Estimates, from a fitted model

Columns: ML-estimated band gap [eV]; ML-estimated highest optical phonon frequency [cm⁻¹]; ML-estimated heat of formation [eV/atom]; ML-estimated thermal conductivity k [W/m·K]; ML-estimated shear modulus [GPa]
LiGeHgAgS4 2.1, 446, -0.55, 0.67, 17.2
EuIn6H3C3O15 3.0, 2127, -1.7, 2.8, 33.4
Ca0.2TeCd2.8O6 3.1, 726, -1.5, 2.5, 45.2
lanthanum yttrium hydride (La0.84Y0.16H3) 2.1, 1586, -0.61, 3.4, 42.7
VMg2AlSe6 1.3, 425, -1.1, 1.1, 18.0
sodium potassium chloride (Na0.95K0.05Cl) 8.3, 184, -2.1, 4.4, 14.1
ZnP2W0.06Mo0.94O7 2.7, 1186, -2.2, 3.5, 40.9
SnS0.5Te1.5 [P42/mnm] 0.58, 272, -0.28, 1.1, 14.0
Li3MgMnN3 1.3, 807, -0.72, 5.7, 62
Na2SiS0.75Te2.25 1.9, 507, -0.78, 0.66, 9.0
copper gallium chromium oxide (CuGa0.63Cr0.37O2) [R-3m, No. 166] 2.8, 748, -1.7, 4.0, 62
Ni2EuTa0.8Ir0.2O6 2.0, 748, -2.3, 3.6, 76
CsLa2Cu0.95Ag0.05Se4 1.8, 204, -1.8, 0.9, 21.1
Li0.96Ag0.04AlTe2 2.9, 369, -0.8, 3.2, 13.8
Ag2ZrF2(SO3)2 3.5, 1049, -1.8, 0.8, 15.7
TlRhSe2 0.33, 223, -0.45, 1.4, 25.6
lanthanum gadolinium oxide (LaGdO3) [Pnma, No. 62] 5.6, 585, -3.8, 2.1, 66
Rb2Si2Se5 2.8, 516, -1.0, 0.8, 7.3
NaAg4C3N3O4 3.2, 1968, -0.49, 1.0, 11.6
cesium indium mercury telluride (CsIn5Hg4Te12) 1.1, 194, -0.39, 0.49, 12.4
SrSiAs2 1.4, 431, -0.73, 3.6, 24.3
Na0.05Cs0.95Ag2PO4 3.1, 1037, -1.7, 0.69, 15.7
La(LiTe)3 1.9, 303, -1.4, 1.3, 20.0
CuMoS4 1.3, 500, -0.47, 4.0, 17.9